Machine-learning estimates for real and hypothetical materials.

We ran ML-hybrid DFT (HSE06) on Sn5S2I6 (C2/m) and found that its predicted bandgap energy is 1.70 eV.